Estimates, from a fitted model

Columns: ML-estimated thermal conductivity [W/(m K)]; ML-estimated atomic volume Ω [Å³]; ML-estimated modulus of compression [GPa]; ML-estimated Debye θ [K]; ML-estimated formation enthalpy [eV/atom]
Ti₀.₄₆Zr₀.₅₄O₂ 3.72 11.2 165 595 -3.5
Sn₄Ni₄Zr₃ 9.3 18.2 126 366 -0.66
Ti0.57Hf0.43Te2 2.54 28 29.3 181 -0.8
Gd₄SbNbS₂O₈ 1.17 15.2 111 347 -3.0
Sn₃Mg₈Si 3.84 25 44.9 385 -0.26
H₂SnO₃ 6.3 9.1 87 499 -1.5
Sc₁.₇₄Yb₀.₂₆Si₂O₇ 6.0 11.8 172 656 -3.5
Cr2Co12P7 3.36 11.3 198 475 -0.57
RbGaW₂O₈ (C2/c, no. 15) 2.30 16.9 38.4 264 -2.2
Cd0.06Co0.94As2 7.2 15.6 140 430 -0.28
Zr0.56Te0.56Fe0.98P0.9 4.53 16.9 78 339 -0.8
La₆FeTe₂ 0.96 31 43.9 167 -0.76
Mo₆VS₈ 2.69 17.1 101 331 -0.8
GeBiO₂ 18.8 16.6 88 261 -1.3
Zn₃ScAs₃ 3.13 20 66 307 -0.60
NiSn3P4 (I-42m) 13.6 21 79 309 -0.18
PtBr4 1.39 28 16.3 126 -0.36
CaKF₃ (Pm-3m, no. 221) 4.36 16.8 50 419 -3.7
Te₀.₈S₀.₂ 1.28 31 19.8 153 0.00
CoFeSb 18.2 15.7 122 333 -0.09
ZnSnP1.7As0.3 (I-42d) 3.74 23 69 341 -0.30
YGd₇Si₃O₁₈ 2.15 13.4 137 412 -3.7
Ga₀.₀₂Yb₀.₉₈VSe₄ 1.18 23 45.8 184 -1.1
TeRu₂Ni 17.5 14.8 179 294 -0.06
Hf₂BI₁₁ 0.63 40 10.6 100 -0.76
Cs3Bi2Br6Cl3 0.220 37 13.3 128 -1.5
HgDyCsO₃ 1.44 19.0 66 206 -2.2
Ba₀.₉₄Cu₀.₀₆O 1.36 21 74 275 -2.7
BiNd₅Se₂O₇ 1.64 18.0 101 295 -3.0
Sn₅Co₆Zn₈Ge₅ 16.3 16.1 106 328 -0.17
KLaGeSe4 0.93 30 21.9 177 -1.3
Gd₆Fe₀.₉₅Ru₀.₀₅Bi₂ 2.31 28 49.9 176 -0.57